At the ML-r²SCAN+U level, Fe1 O6 Si2 Zn1 in C2/c, no. 15 shows a longitudinal sound velocity of 6.44 km/s.
According to ML-r2SCAN, Au1 La2 Rh3 in R-3m, no. 166 has an average interband ε₂ between 800 and 2500 nm of 39.5.
At the ML-r²SCAN + spin-orbit coupling level, Cl1 Ga1 Te1 in Pmn21, no. 31 shows a valence-band spin-splitting strength αv of 0.3428 eV Å.
According to ML-r2SCAN, La2 O7 Pb2 in Fd-3m, no. 227 has a max. phononic bandgap width of 20 1/cm.
According to ML-r²SCAN+U+rVV10, Fe1 H4 O5 Sn3 in Pc, no. 7 has a C44 of 17.6 GPa.
According to ML-r²SCAN+rVV10, As1 Te3 Zr3 in P21/m, no. 11 has a N(EF) of 0.407 per eV per atom.
According to ML-r²SCAN+rVV10, F1 Ga1 S1 in P21/m, no. 11 has an energy separation between the two lowest conduction bands of 0.98 eV.
At the ML-r2SCAN level, Hf5 Ni5 Pd3 Si4 Zn1 in Cm, no. 8 shows a R(550 nm) of 50.4 %.
According to ML-r²SCAN with HSE06's shift, glassy Si-Ti-B-Al-O (cation ratio Si:Ti:B:Al = 50:20:19:11) (remark: a learned potential made the glass; this method failed a lab check) has a RI at 633 nm of 1.619.
At the ML-r²SCAN+rVV10 level, Ge5 Sn1 Te7 in Cmc21, no. 36 shows a V/N of 28.9 A^3/atom.
According to ML-r2SCAN, a neutral Bi vacancy (V_Bi) in Ag1 Al6 Bi2 in P-62m, no. 189 has a vacancy-induced change in total magnetic moment of -0.002 Bohr magnetons.
At the ML-r2SCAN level, Al11 Ca7 Ga1 in P212121, no. 19 shows a daylight transmittance of a 10 nm film of 19.2 %.
According to ML-r2SCAN, Cd3 Cu1 O4 in P-43m, no. 215 has a vibrational Helmholtz free energy at 100 K of 44.6 meV/atom.
According to ML-r²SCAN+rVV10 shifted to the HSE06 gap, Ba2 Cl1 P1 in R-3m, no. 166 has a no(589 nm) of 2.67.
At the ML-r²SCAN+U+rVV10 level, Cl6 Hg1 Ru1 Tl1 in C2, no. 5 shows an energy offset ΔE to the next same-spin valence band of 0.108 eV.
According to ML-r²SCAN+rVV10, tetragonal YB4(100) on cubic BN(110) has a shortest interfacial contact distance of 1.62 Å.
According to ML-r2SCAN, Ba1 Mg1 Sn3 in P42/mmc, no. 131 has an interband ε2 at 0.5 eV of 36.8.
According to ML-DD-r²SCANH with spin-orbit coupling, O1 Pt1 S1 in C2, no. 5 has a difference between the lowest direct and fundamental band gaps (E_dir − Eg) in DD-r2SCANH of 0.358 eV.
At the ML-r²SCAN+rVV10 level, Cu9 Ir1 La3 Sn4 in P2/c, no. 13 shows a ρ0λ product of 21.9 ×10⁻¹⁶ Ω m².
At the ML-r2SCAN level, Ca3 Ga2 Ru1 in P4/mmm, no. 123 shows a position of the lowest plasmon resonance of 11.9 eV.
At the ML-r2SCAN level, Pt9 Tl1 Y2 in P4/mmm, no. 123 shows a daylight transmittance of a 10 nm film of 13.6 %.
According to ML-r²SCAN+rVV10, Bi2 Cl1 I1 S2 in P3m1, no. 156 has an energy separation between the two lowest conduction bands of 0.58 eV.
According to ML-r2SCAN, B1 Hf2 in Cmcm, no. 63 has an interband ε2 at 0.75 eV of 37.3.
According to ML-r2SCAN, LaNi3Pt2 in P6/mmm has a ρ0λ product of 13.0 ×10⁻¹⁶ Ω m².